Surrogate-model predictions for real and hypothetical materials.

[ML-r²SCAN+U] GaGeRuO₆ (P4₂nm, #102) (remark: without LO-TO splitting): highest-frequency Γ mode without LO–TO splitting = 801 1/cm
[ML-DFT (r2SCAN)] Fr2TcF6 (P-3m1) (remark: without LO-TO splitting): highest-frequency Γ mode without LO–TO splitting = 588 1/cm
[ML-r²SCAN+U] Fr8CaYFe5O14 (P-1) (remark: without LO-TO splitting): highest-frequency Γ mode without LO–TO splitting = 721 1/cm
[ML-r²SCANh] CaZnAs₂O₅ (C2, #5) (remark: without LO-TO splitting): highest-frequency Γ mode without LO–TO splitting = 832 1/cm
[ML-hybrid DFT (HSE06)] MgAlSbTe (P3m1) (remark: without LO-TO splitting): highest-frequency Γ mode without LO–TO splitting = 331 1/cm
[ML-DFT (r2SCAN)] silver tin antimonide AgSn₂Sb₃ (Cc, #9) (remark: without LO-TO splitting): highest-frequency Γ mode without LO–TO splitting = 190 1/cm
[ML-r²SCANh] dibarium silicide (P4₃2₁2, #96) (remark: without LO-TO splitting): highest-frequency Γ mode without LO–TO splitting = 216 1/cm
[ML-DFT (r2SCAN)] CeVSi3O9 (R3) (remark: without LO-TO splitting): highest-frequency Γ mode without LO–TO splitting = 1083 1/cm
[ML-r²SCAN+rVV10] C₁₂H₁₄I₆N₂ (P1̄, #2) (remark: without LO-TO splitting): highest-frequency Γ mode without LO–TO splitting = 3316 1/cm
[ML-HSEsol] ordered Mg₀.₅Cd₀.₅GeAs₂ (I4̄, #82) (remark: without LO-TO splitting): highest-frequency Γ mode without LO–TO splitting = 309 1/cm
[ML-DFT (r2SCAN)] titanium indium oxide Ti₃InO (Cmcm, #63) (remark: without LO-TO splitting): highest-frequency Γ mode without LO–TO splitting = 504 1/cm
[ML-r²SCAN+rVV10] Ca2BiFeS5 (Pnma) (remark: without LO-TO splitting): highest-frequency Γ mode without LO–TO splitting = 387 1/cm
[ML-DFT (r2SCAN)] Sr₃SbBO₃ (P6₃/mmc, #194) (remark: without LO-TO splitting): highest-frequency Γ mode without LO–TO splitting = 1243 1/cm
[ML-r²SCAN+U] CdFe2I2Br6 (P-3) (remark: without LO-TO splitting): highest-frequency Γ mode without LO–TO splitting = 279 1/cm
[ML-DFT (r2SCAN)] intermetallic Ti₉NbCu₆Ir₇ (Fd3̄m, #227) (remark: without LO-TO splitting): highest-frequency Γ mode without LO–TO splitting = 308 1/cm
[ML-DFT (r2SCAN)] YCuO2 (P4/mmm) (remark: without LO-TO splitting): highest-frequency Γ mode without LO–TO splitting = 577 1/cm